Surrogate-model predictions

- cubic BaS(100)/cubic K2PtCl6(100) stack: ML-predicted r2SCAN+rVV10 interfacial work of separation 0.34 J/m²
- C2/m CuAl(11-2) on Cmcm FeAl6(100): ML-predicted r2SCAN+rVV10 interfacial work of separation 2.73 J/m²
- cubic Laves phase LuIr2(111)/orthorhombic OsP2(001) stack: ML-predicted r2SCAN+rVV10 (remark: this method failed a lab check: work of separation) interfacial work of separation 3.65 J/m²
- cubic NbC(100)/trirutile ZnSb2O6(100) stack: ML-predicted r2SCAN+rVV10 (remark: this method failed a lab check: work of separation) interfacial work of separation 1.96 J/m²
- cubic V3Si(100)/α-Co2Si(001) stack: ML-predicted r2SCAN+rVV10 interfacial work of separation 4.41 J/m²
- C2/m CuAl(10-1) on P3121 AlPO4(0001): ML-predicted r2SCAN+rVV10 (remark: this method failed a lab check: work of separation) interfacial work of separation 1.69 J/m²
- P4/mmm PdHg(101) on Pnma BaCl2(001): ML-predicted r2SCAN+rVV10 (remark: this method failed a lab check: work of separation) interfacial work of separation 0.44 J/m²
- tetragonal HgCdTe2(100) [zincblende (110)]/NaCl-type KI(100) stack: ML-predicted r2SCAN+rVV10 interfacial work of separation 0.17 J/m²
- cubic Laves phase MgCu2(110)/cubic NaCl(110) stack: ML-predicted r2SCAN+rVV10 (remark: this method failed a lab check: work of separation) interfacial work of separation 0.62 J/m²
- Fm-3m TiN(100) on P4/nmm BiOCl(001): ML-predicted r2SCAN+rVV10 (remark: this method failed a lab check: work of separation) interfacial work of separation 0.56 J/m²
- body-centered cubic W(110)/cubic SrF2(111) stack: ML-predicted r2SCAN+rVV10 (remark: this method failed a lab check: work of separation) interfacial work of separation 0.58 J/m²
- R-3c Ti2O3(0001) on Cmcm Hf3AlN(010): ML-predicted r2SCAN+rVV10 interfacial work of separation 3.09 J/m²
- B2 TmTl(110)/half-Heusler TaRuSb(110) stack: ML-predicted r2SCAN+rVV10 (remark: this method failed a lab check: work of separation) interfacial work of separation 2.66 J/m²
- CsCl-type ErMg(100)/tetragonal TiAlN2(110) [rock salt (100)] stack: ML-predicted r2SCAN+rVV10 interfacial work of separation 2.06 J/m²
- cubic NaBr(100)/tetragonal Rb2CaH4(001) stack: ML-predicted r2SCAN+rVV10 interfacial work of separation 0.19 J/m²
- Ta(110)–LaAlO3(10−10) interface: ML-predicted r2SCAN+rVV10 (remark: this method failed a lab check: a work of adhesion's change between two substrates) interfacial work of separation 1.88 J/m²
- Fm-3m LaMg3(100) on Ibam Na3AgO2(001): ML-predicted r2SCAN+rVV10 (remark: this method failed a lab check: work of separation) interfacial work of separation 1.48 J/m²
- CsCl-type ErMg(100)/rhombohedral GeSb2Te4(0001) stack: ML-predicted r2SCAN+rVV10 (remark: this method failed a lab check: work of separation) interfacial work of separation 2.49 J/m²
- orthorhombic Pt2Ge3(100)/hexagonal SrTa4O11(10-12) stack: ML-predicted r2SCAN+rVV10 (remark: this method failed a lab check: work of separation) interfacial work of separation 1.14 J/m²
- hexagonal Hf5Si3(10-10)/cubic MgPd(110) stack: ML-predicted r2SCAN+rVV10 interfacial work of separation 3.22 J/m²
- Fm-3m Al(110) on Fm-3m La(100): ML-predicted r2SCAN+rVV10 interfacial work of separation 2.32 J/m²
- P63/mmc Os(10-11) on I41md NbAs(001): ML-predicted r2SCAN+rVV10 interfacial work of separation 5.69 J/m²
- α-Tl(10-11)/oP10-CrB4(001) stack: ML-predicted r2SCAN+rVV10 interfacial work of separation 1.6 J/m²
- tetragonal TiAl(101)/hexagonal Nb2GaC(0001) stack: ML-predicted r2SCAN+rVV10 interfacial work of separation 4.44 J/m²